compound, space group, system, method, remark, result
Zn12Sn5Si7N24, #1, substitutional Al on the Si site (Al_Si), "an ML model of the study of a defect (r2SCAN+rVV10, against HSE06's band edges, with one trapped carrier's self-interaction removed)", further charges may be stable, "defect's formation energy in mid-gap, under the growth that favours it 0.47 eV"
MgBaSe2 (magnesium barium selenide), #115, "Mg antisite on the Ba site (Mg_Ba), in the growth limit that most favours this defect", ML-r2SCAN+rVV10 with HSE06 band edges, further charges may be stable, formation energy with Fermi level in mid gap 0.80 eV
Ca3PbS4 (calcium lead sulfide), #12, substitutional P on the S site (P_S), "an ML model of the study of a defect (r2SCAN, against HSE06's band edges, with one trapped carrier's self-interaction removed)", further charges may be stable, "defect's formation energy in mid-gap, under the growth that favours it 0.78 eV"
strontium fluoride chloride, #129, H interstitial defect (H_i), "an ML model of the study of a defect (r2SCAN+rVV10, against HSE06's band edges)", further charges may be stable, "defect's formation energy in mid-gap, under the growth that favours it 2.43 eV"
In4GeS4, #205, substitutional N on the Ge site (N_Ge), "an ML model of the study of a defect (r2SCAN, against HSE06's band edges)", further charges may be stable, "defect's formation energy in mid-gap, under the growth that favours it 2.59 eV"
RbNa2BO3, Pmmn, "Ba on Rb's site, in the growth that favours it most", ML-r2SCAN with HSE06 band edges, further charges may be stable, formation energy with Fermi level in mid gap -0.09 eV
AsS2, P21, "Se on S's site, in the growth that favours it most", ML-r2SCAN+rVV10 with HSE06 band edges, further charges may be stable, formation energy with Fermi level in mid gap 0.00 eV
SbS2, #12, substitutional O on the Sb site (O_Sb), "an ML model of the study of a defect (r2SCAN+rVV10, against HSE06's band edges)", further charges may be stable, "defect's formation energy in mid-gap, under the growth that favours it 1.35 eV"
CaHg(CO3)2, #148, "substitutional I on the O site (I_O), in the growth limit that most favours this defect", ML-r2SCAN with HSE06 band edges, further charges may be stable, formation energy with Fermi level in mid gap 3.39 eV
AcTaO4 (actinium tantalum oxide), #14, "substitutional Hf on the Ta site (Hf_Ta), in the growth limit that most favours this defect", ML-r2SCAN with HSE06 band edges, further charges may be stable, formation energy with Fermi level in mid gap -0.25 eV
AuGeAs, #5, "substitutional C on the As site (C_As), in the growth limit that most favours this defect", ML-r2SCAN with HSE06 band edges, further charges may be stable, formation energy with Fermi level in mid gap 3.11 eV
La3CuGeS7, #173, "substitutional Al on the Ge site (Al_Ge), in the growth limit that most favours this defect", ML-r2SCAN with HSE06 band edges, further charges may be stable, formation energy with Fermi level in mid gap -0.44 eV
uranyl dihydroxide, #61, "substitutional Ta on the U site (Ta_U), in the growth limit that most favours this defect", ML-r2SCAN with HSE06 band edges, further charges may be stable, formation energy with Fermi level in mid gap 1.80 eV
Ba4SiP4, #137, "substitutional Al on the Si site (Al_Si), in the growth limit that most favours this defect", ML-r2SCAN+rVV10 with HSE06 band edges, further charges may be stable, formation energy with Fermi level in mid gap 0.32 eV
ZnSb2O4, P42/mbc, "Li on Zn's site, in the growth that favours it most", ML-r2SCAN with HSE06 band edges, further charges may be stable, formation energy with Fermi level in mid gap 0.66 eV
magnesium metastannate, #148, substitutional Rh on the Sn site (Rh_Sn), "an ML model of the study of a defect (r2SCAN, against HSE06's band edges)", further charges may be stable, "defect's formation energy in mid-gap, under the growth that favours it 0.64 eV"
MgHgSn2As4 (magnesium mercury tin arsenide), #82, "substitutional Cr on the Sn site (Cr_Sn), in the growth limit that most favours this defect", ML-r2SCAN+rVV10 with HSE06 band edges, further charges may be stable, formation energy with Fermi level in mid gap 1.71 eV
ZnBeTe2, I-42d, F on Te's site, "an ML model of the study of a defect (r2SCAN, against HSE06's band edges, with one trapped carrier's self-interaction removed)", further charges may be stable, "defect's formation energy in mid-gap, under the growth that favours it 2.50 eV"
Ti3SnO8, P2, interstitial H, "an ML model of the study of a defect (r2SCAN, against HSE06's band edges, with one trapped carrier's self-interaction removed)", further charges may be stable, "defect's formation energy in mid-gap, under the growth that favours it -0.56 eV"
stannite-type Cu2CdGeTe4, -, "substitutional Pr on the Cd site (Pr_Cd), in the growth limit that most favours this defect", ML-r2SCAN+rVV10 with HSE06 band edges, further charges may be stable, formation energy with Fermi level in mid gap 1.71 eV
yttrium(III) oxide, #11, H interstitial defect (H_i), "an ML model of the study of a defect (r2SCAN, against HSE06's band edges)", further charges may be stable, "defect's formation energy in mid-gap, under the growth that favours it 0.86 eV"
Al2Si2O7, #15, "substitutional N on the O site (N_O), in the growth limit that most favours this defect", ML-r2SCAN with HSE06 band edges, further charges may be stable, formation energy with Fermi level in mid gap 1.88 eV
YAP (yttrium monoaluminate), -, "Y interstitial (Y_i), in the growth limit that most favours this defect", ML-r2SCAN with HSE06 band edges, further charges may be stable, formation energy with Fermi level in mid gap 6.93 eV
Ag3TaS4 (silver tantalum sulfide), #215, "substitutional P on the S site (P_S), in the growth limit that most favours this defect", ML-r2SCAN+rVV10 with HSE06 band edges, further charges may be stable, formation energy with Fermi level in mid gap 2.17 eV
MgCd3Te4 (magnesium cadmium telluride), #38, "vanadium interstitial defect, in the growth limit that most favours this defect", ML-r2SCAN+rVV10 with HSE06 band edges, further charges may be stable, formation energy with Fermi level in mid gap 1.91 eV
CaGe2O5, Pbam, "Sb on Ge's site, in the growth that favours it most", ML-r2SCAN with HSE06 band edges, further charges may be stable, formation energy with Fermi level in mid gap -0.37 eV
SnTeS3, #14, "Te monovacancy (V_Te), in the growth limit that most favours this defect", ML-r2SCAN+rVV10 with HSE06 band edges, further charges may be stable, formation energy with Fermi level in mid gap 0.54 eV
Mg4Si3As6Te, #146, Te interstitial (Te_i), "an ML model of the study of a defect (r2SCAN, against HSE06's band edges)", further charges may be stable, "defect's formation energy in mid-gap, under the growth that favours it 2.71 eV"
Mg2GeSiN4, Pmn21, interstitial P, "an ML model of the study of a defect (r2SCAN, against HSE06's band edges)", further charges may be stable, "defect's formation energy in mid-gap, under the growth that favours it 6.45 eV"
zinc blende magnesium telluride, -, substitutional As on the Te site (As_Te), "an ML model of the study of a defect (r2SCAN+rVV10, against HSE06's band edges)", further charges may be stable, "defect's formation energy in mid-gap, under the growth that favours it 0.63 eV"
CeNF, #129, "N antisite on the F site (N_F), in the growth limit that most favours this defect", ML-r2SCAN with HSE06 band edges, further charges may be stable, formation energy with Fermi level in mid gap 1.90 eV
tetraarsenic triselenide, #62, I interstitial defect (I_i), "an ML model of the study of a defect (r2SCAN+rVV10, against HSE06's band edges)", further charges may be stable, "defect's formation energy in mid-gap, under the growth that favours it 1.78 eV"